* Au$_{2}$TeSe$_{6}$(111) surface (space group C2/m), from the bulk band edges: ML-HSE06 E$_{vac}$ − E$_{CBM}$ 4.9 eV
* RbCuPdSe$_{5}$ (space group Cm): ML-r2SCANh total magnetic moment per atom 0.00 μ_B/atom